monoclinic Y9Al3Ga12Ag10 (Pm) | ML-DFT (r2SCAN) | DOS at EF with SOC: 0.291 per eV per atom